Estimates, from a fitted model

Reminder to self: ML-estimated modulus of compression of Cs$_{2}$ReBr$_{6}$ = 12 gigapascals.
# room-temperature ML-estimated bulk modulus K for Zr2InGa
value = '122 GPa'